# Output of a DFT surrogate for real and hypothetical materials (not calculations)

Ag2 Al2 S1 Se3 in C2, point defect Mo_Al
functional: ML-DD-RSH-CAM
remark: further charges may be stable
(0/-) CTL above the VBM: 2.43 eV

YPdGe3 in I4mm
functional: ML-r2SCAN
formation energy per atom: -0.53 eV atom⁻¹